compound & symmetry & case & functional & remark & result \\
\hline
Ag$_{32}$BiO$_{16}$N$_{15}$S$_{8}$(1 1 1) slab & #1 & - & ML-r²SCAN & - & surface energy σ 0.44 J m⁻² \\
Rb$_{3}$MnBr$_{5}$ & #140 & - & ML-r²SCAN+U+rVV10 & - & enthalpy of formation -1.76 eV per atom \\
LiHfWO$_{6}$ & #15 & - & ML-r²SCAN & - & enthalpy of formation -2.59 eV per atom \\
Cd$_{0.875}$Zn$_{0.125}$S/Hg$_{0.0625}$Cd$_{0.9375}$S$_{0.75}$Se$_{0.25}$ on InP(001) & - & - & ML-HSE06 + spin-orbit coupling & this method failed a lab check & ΔE$_{v}$ (first layer relative to the second layer) -0.21 eV \\
Mg$_{2}$As$_{2}$O$_{7}$ (magnesium pyroarsenate) & #2 & (1 0 0) face & ML-r²SCAN+rVV10 & - & IP 8.02 eV \\
film of MgCu$_{2}$(110) on ScTaO$_{4}$(110) & - & - & ML-r²SCAN+rVV10 & this method failed a lab check & separation work 1.32 J m⁻² \\
a-ZrO$_{2}$/Ru$_{3}$Ca interface & - & - & ML-r²SCAN & a learned potential made the glass & unrelaxed W$_{sep}$ 2.70 J m⁻² \\
HfTa2N2 & Immm & - & ML-r²SCAN+rVV10 & - & estimated band gap E$_{g}$ 0.00 eV \\